Estimated by a model fitted to DFT

We ran ML-estimated r2SCAN+rVV10 on a hexagonal niobium nitride (10-11)/trigonal BaMg2Bi2 (10-11) junction (remark: this method failed a lab check: work of separation) and found that its work of separation is 1.6 J/m².
We ran ML-estimated r2SCAN+rVV10 on a tetragonal tungsten disilicide (101)/hexagonal boron nitride (0001) junction (remark: this method failed a lab check: work of separation) and found that its work of separation is 0.4 J/m².
When a tetragonal molybdenum monoboride (001)/cubic lead titanate (110) junction is calculated with ML-estimated r2SCAN+rVV10 (remark: this method failed a lab check: work of separation), the work of separation is 1.7 J/m².
We ran ML-estimated r2SCAN+rVV10 on an orthorhombic dicalcium silicate (010)/hafnium oxide (210) (Pca2_1) junction and found that its work of separation is 2.5 J/m².
We ran ML-estimated r2SCAN+rVV10 on an orthorhombic PtGeSe (010)/cubic magnesium selenide (100) junction and found that its work of separation is 0.4 J/m².
We ran ML-estimated r2SCAN+rVV10 on a cubic niobium-germanium (110)/hexagonal palladium monotelluride (10-10) junction and found that its work of separation is 3.4 J/m².
We ran ML-estimated r2SCAN+rVV10 on a cubic thallium bromide (100)/trigonal SrMg2Sb2 (0001) junction and found that its work of separation is 0.4 J/m².
When I4/mmm In(101) on Pm-3m LaPd3(110) is calculated with ML-estimated r2SCAN+rVV10, the work of separation is 2.8 J/m².